According to ML-r2SCAN, orthorhombic AlGeMn4Pt2 (Cmmm) has a formation energy from the elements of -0.51 eV per atom.
According to ML-r2SCAN, trigonal AgCrO4Rb (P31c) has an effective mass of holes of 4.8 m0.
At the ML-HSE06 level, orthorhombic K2NiPd2S4 (Fmmm) shows a predicted E_gap of 1.95 eV.
According to ML-r2SCAN+rVV10, amorphous Zn0.53Ge0.2W0.17Sn0.1O1.64 (remark: a learned potential made the glass) has a density ρ of 5.77 g/cm³.
According to ML-r2SCAN, hexagonal HfSc2Si6 (P6/mmm) has a bulk modulus B of 114 GPa.
At the ML-HSE06+SOC level, the Al0.875Ga0.125P0.125Sb0.875/In0.25Al0.75As0.5Sb0.5 heterojunction on a (001) InP substrate (remark: this method failed a lab check) shows a conduction band offset of In0.25Al0.75As0.5Sb0.5 with respect to Al0.875Ga0.125P0.125Sb0.875 of 0.09 eV.
According to ML-RPBE, an orthorhombic Ge21La9Ru2Si4(191) slab (Cmmm) has a *OOH adsorption energy ΔE from RPBE of 2.34 eV.
At the ML-r2SCAN level, Ta alloyed with B (T = 400 K) shows a free energy change per solute atom on segregation from the bulk to grain boundaries of -2.63 eV.
According to ML-r2SCAN, tetragonal Ac2AgAs2O2Pd (P-4m2) has a free-carrier plasma frequency of 3.18 eV.
According to ML-PBEsol, rhombohedral Ni3Se3Tl (R-3) has a resistivity ρ at 300 K of 89 μΩ-cm.
According to ML-HSE06, triclinic Cu3In7S12 (P1) has a predicted E_gap of 1.36 eV.
According to ML-HSE06, monoclinic Ca2N4NbSc (P2/m) has a predicted E_gap of 0.85 eV.